Neural-network predictions for materials that may not exist (not calculations):

* Sr3Fe2P4 (space group C2/c), (001) surface: ML-r2SCAN+U ionisation energy 3.34 eV
* Cs4BiSb3 (space group P21), (001) surface: ML-r²SCAN ionisation energy 2.12 eV
* Zn3InGaN4 (space group P63cm), (10-10) surface: ML-r²SCAN ionisation energy 4.80 eV
* LiLa2Lu6SbS14 (space group Fdd2), (130) surface: ML-r²SCAN ionisation energy 5.20 eV
* thallium hexachlorozirconate (space group Fm-3m), (111) surface: ML-r²SCAN ionisation energy 7.48 eV
* BeAl2HfN4 (space group I-42m), (102) surface: ML-r²SCAN ionisation energy 4.86 eV
* SrV2O6 (space group Pbcn), (010) surface: ML-r²SCAN ionisation energy 7.49 eV
* Sm(OH)2Cl (space group Pnma), (210) surface: ML-r²SCAN (remark: 4f levels left out) ionisation energy 6.83 eV
* NaGaSeS (space group I212121), (100) surface: ML-r2SCAN+rVV10 ionisation energy 5.93 eV
* NaCaBi (space group F-43m), (110) surface: ML-r²SCAN ionisation energy 3.89 eV
* Cu2CdSiTe4 (space group I-42m), (001) surface: ML-r²SCAN ionisation energy 4.80 eV
* Lu2Ge2O7 (space group Fd-3m), (100) surface: ML-r²SCAN ionisation energy 5.59 eV
* Nd3NS3 (space group Pnma), (100) surface: ML-r2SCAN+D4 (remark: 4f levels left out) ionisation energy 5.08 eV
* CrSeCl (space group Pmmn), (110) surface: ML-r2SCAN+rVV10 ionisation energy 6.15 eV
* RbFeTe2 (space group I-4m2), (116) surface: ML-r2SCAN+rVV10 ionisation energy 4.34 eV
* strontium monoselenide (space group Fm-3m), (100) surface: ML-r²SCAN ionisation energy 4.75 eV
* Na4FeAl3O8 (space group C2/c), (010) surface: ML-r2SCAN+U ionisation energy 4.22 eV
* As2Te2S (space group C2/m), (100) surface: ML-r2SCAN+D4 ionisation energy 5.06 eV
* Sc2CdO4 (space group P42/mbc), (110) surface: ML-r²SCAN ionisation energy 5.74 eV
* C2H3AgN3O4Re (space group P21), (100) surface: ML-r2SCAN+rVV10 ionisation energy 6.30 eV
* Cs2AuO2 (space group I4/mmm), (110) surface: ML-r2SCAN+rVV10 ionisation energy 3.39 eV
* Pb3ZnSe4 (space group P213), (110) surface: ML-r²SCAN ionisation energy 5.18 eV
* SrAu2SiSe4 (space group C2221), (011) surface: ML-r2SCAN+rVV10 ionisation energy 5.74 eV
* Nd3MgGaCoSe8 (space group Cc), (010) surface: ML-r2SCAN+rVV10 (remark: 4f levels left out) ionisation energy 5.57 eV